# Properties predicted by machine learning for possibly hypothetical materials (not first-principles results)

Formula, Functional, Result
hexagonal CdSe (10-10) grown on Ag₂ZnSnS₄ (001), ML-r²SCAN+rVV10 with HSE06 band edges, conduction-band offset (CdSe minus Ag₂ZnSnS₄) -0.09 eV
Sr₂Si (001) grown on WSe₂ (0001), ML-r²SCAN+rVV10 with HSE06 band edges, conduction-band offset (Sr₂Si minus WSe₂) 0.36 eV
NaI (100) grown on Sr₂Sn (100), ML-r²SCAN+rVV10 with HSE06 band edges, conduction-band offset (NaI minus Sr₂Sn) 0.13 eV
Pnma SrSnO3(001) on F-43m BN(110), ML-r²SCAN+rVV10 with HSE06 band edges, conduction-band offset (SrSnO₃ minus BN) -3.78 eV
CaCd₂As₂ (0001) grown on CdZnTe₂ (100) [zincblende (110)], ML-r²SCAN+rVV10 with HSE06 band edges, conduction-band offset (CaCd₂As₂ minus CdZnTe₂) -0.01 eV
ZnGa₂O₄ (100) grown on PbSe (110), ML-r²SCAN+rVV10 with HSE06 band edges, conduction-band offset (ZnGa₂O₄ minus PbSe) 0.67 eV
Sr₂PdO₃ (001) grown on Bi₂CrO₆ (100) [Pca2₁], ML-r²SCAN+rVV10 with HSE06 band edges, conduction-band offset (Sr₂PdO₃ minus Bi₂CrO₆) 0.48 eV
KI (100) grown on SnO (001), ML-r²SCAN+rVV10 with HSE06 band edges, conduction-band offset (KI minus SnO) 2.63 eV
CaZrO₃ (100) grown on ZrMo₂O₈ (001), ML-r²SCAN+rVV10 with HSE06 band edges, conduction-band offset (CaZrO₃ minus ZrMo₂O₈) 1.81 eV
WSe₂ (0001) grown on SrO₂ (001), ML-r²SCAN+rVV10 with HSE06 band edges, conduction-band offset (WSe₂ minus SrO₂) -2.16 eV
"Fm-3m KI(100) on Pmc21 ScAlN2(110) [wurtzite (10-10)], fit 2", ML-r²SCAN+rVV10 with HSE06 band edges, conduction-band offset (KI minus ScAlN₂) -0.59 eV
Cmcm Sr3Sn2O7(001) on P-3m1 SrMg2Bi2(0001), ML-r²SCAN+rVV10 with HSE06 band edges, conduction-band offset (Sr₃Sn₂O₇ minus SrMg₂Bi₂) -0.44 eV
MgBr₂ (0001) grown on Rb₂Se₃ (010), ML-r²SCAN+rVV10 with HSE06 band edges, conduction-band offset (MgBr₂ minus Rb₂Se₃) 0.17 eV
SrS (100) grown on AgCoO₂ (10-10), ML-r²SCAN+rVV10 with HSE06 band edges, conduction-band offset (SrS minus AgCoO₂) 1.19 eV
Ba₃As₂O₈ (01-12) grown on CaF₂ (110), ML-r²SCAN+rVV10 with HSE06 band edges, conduction-band offset (Ba₃As₂O₈ minus CaF₂) -1.10 eV
P21/c Pb2O3(10-1) on P-4m2 AlInAs2(112) [zincblende (110)], ML-r²SCAN+rVV10 with HSE06 band edges, conduction-band offset (Pb₂O₃ minus AlInAs₂) -0.54 eV
MoO₃ (100) grown on CuGaO₂ (11-20), ML-r²SCAN+rVV10 with HSE06 band edges, conduction-band offset (MoO₃ minus CuGaO₂) -1.58 eV
"rhombohedral InSe (0001) grown on LaYO₃ (001), lattice match 2", ML-r²SCAN+rVV10 with HSE06 band edges, conduction-band offset (InSe minus LaYO₃) -4.80 eV
LaSF (001) grown on BeO (10-10), ML-r²SCAN+rVV10 with HSE06 band edges, conduction-band offset (LaSF minus BeO) -5.64 eV
P63/mmc MoS2(0001) on R-3 CaPtF6(01-12), ML-r²SCAN+rVV10 with HSE06 band edges, conduction-band offset (MoS₂ minus CaPtF₆) 0.00 eV
GeSb₂Te₄ (0001) grown on BaSnF₆ (11-20), ML-r²SCAN+rVV10 with HSE06 band edges, conduction-band offset (GeSb₂Te₄ minus BaSnF₆) -1.15 eV
"MgO₂H₂ (0001) grown on Si₂N₂O (100), lattice match 3", ML-r²SCAN+rVV10 with HSE06 band edges, conduction-band offset (MgO₂H₂ minus Si₂N₂O) 2.78 eV
InSe (0001) [P6₃/mmc] grown on YOF (0001), ML-r²SCAN+rVV10 with HSE06 band edges, conduction-band offset (InSe minus YOF) -3.83 eV
"MnO₂ (100) grown on FeGa₃ (111), lattice match 2", ML-r²SCAN+rVV10 with HSE06 band edges, conduction-band offset (MnO₂ minus FeGa₃) -0.06 eV
AlN (10-10) grown on RuP₂ (010), ML-r²SCAN+rVV10 with HSE06 band edges, conduction-band offset (AlN minus RuP₂) 2.63 eV
ZrGeTe₄ (010) grown on hexagonal MoS₂ (0001), ML-r²SCAN+rVV10 with HSE06 band edges, conduction-band offset (ZrGeTe₄ minus MoS₂) -0.03 eV
BiOCl (001) grown on GaAs (111)B, ML-r²SCAN+rVV10 with HSE06 band edges, conduction-band offset (BiOCl minus GaAs) -1.52 eV
MgRh₂O₄ (110) grown on rhombohedral InSe (0001), ML-r²SCAN+rVV10 with HSE06 band edges, conduction-band offset (MgRh₂O₄ minus InSe) 1.59 eV
"C2/c LiTa3O8(110) on Pm-3m LaAlO3(110), fit 3", ML-r²SCAN+rVV10 with HSE06 band edges, conduction-band offset (LiTa₃O₈ minus LaAlO₃) -0.82 eV
F-43m TiPtSn(110) on F-43m ZnSe(100), ML-r²SCAN+rVV10 with HSE06 band edges, conduction-band offset (TiPtSn minus ZnSe) -0.08 eV
CaMg₂As₂ (10-11) grown on cubic PbTiO₃ (100), ML-r²SCAN+rVV10 with HSE06 band edges, conduction-band offset (CaMg₂As₂ minus PbTiO₃) 1.48 eV
SrHfO₃ (101) grown on hexagonal MoTe₂ (0001), ML-r²SCAN+rVV10 with HSE06 band edges, conduction-band offset (SrHfO₃ minus MoTe₂) 3.20 eV